Output of a DFT surrogate (not simulated directly)

According to ML-GGA-PBEsol, the (102) surface of Ti2RuIn2 [I4/mmm] has a specific surface energy of 1.47 J m-2.
At the ML-r²SCAN+rVV10 level, Ge$_{2}$K$_{5}$Rb$_{5}$Si$_{3}$Te$_{15}$ [P2$_{1}$] shows a predicted bandgap of 1.28 eV.
According to ML-r²SCAN, Cd5In4Ga6Te20 [Pm] has a B$_{0}$ of 26.3 GPa.
At the ML-HSE level, the C$_{\mathrm{P}}$ defect in BaGe$_{2}$P$_{2}$ [P4$_{2}$mc] (remark: further charges may be stable) shows a (0/−) thermodynamic transition level above the valence band edge of 0.26 eV.
According to ML-r²SCAN, S$_{5}$Sc$_{6}$Zn [C2/m] has an enthalpy of formation of -1.84 eV/atom.
At the ML-r²SCAN level, Ta and Se on each other's sites in Ta2Se [P63/mmc] (charge: 0) shows a swap energy ΔE$_{swap}$ for two nearby atoms of 4.27 eV.
At the ML-r²SCAN level, the crystalline W$_{3}$Al/a-HfO$_{2}$ interface, interfacial oxygen 2 nm⁻² (remark: a learned potential made the glass) shows a work of adhesion W$_{ad}$ for rigid separation of 3.11 J m-2.
At the ML-r²SCAN level, an isolated Ge solute atom in Pd (palladium) [P6$_{3}$/mmc] shows an enthalpy of solution from the pure element of -1.43 eV.